At the ML-r2SCAN meta-GGA level, tetragonal BaMn2In2 in No. 139 shows a resistivity–mean free path product along the best axis of 23.4 ×10⁻¹⁶ Ω m².
At the ML-r2SCAN meta-GGA level, rhombohedral Y8Ge8Rh3Pb21 in No. 148 shows a resistivity–mean free path product along the best axis of 32.6 ×10⁻¹⁶ Ω m².
According to ML-r2SCAN meta-GGA, rhombohedral La6Ga29IrRh14Pb4 in No. 146 has a resistivity–mean free path product along the best axis of 20.7 ×10⁻¹⁶ Ω m².
At the ML-r2SCAN meta-GGA level, monoclinic HfTi9FeSi2 in No. 12 shows a resistivity–mean free path product along the best axis of 18.1 ×10⁻¹⁶ Ω m².
According to ML-r2SCAN meta-GGA, Sr8CuAg2 in C2/m has a resistivity–mean free path product along the best axis of 28.9 ×10⁻¹⁶ Ω m².
At the ML-r2SCAN meta-GGA level, monoclinic Rh2CoSe4 in No. 12 shows a resistivity–mean free path product along the best axis of 70 ×10⁻¹⁶ Ω m².
According to ML-r2SCAN meta-GGA, tetragonal SrScAu2 in No. 123 has a resistivity–mean free path product along the best axis of 10.2 ×10⁻¹⁶ Ω m².
At the ML-r2SCAN meta-GGA level, orthorhombic Sr2CaAu3 in No. 65 shows a resistivity–mean free path product along the best axis of 11.0 ×10⁻¹⁶ Ω m².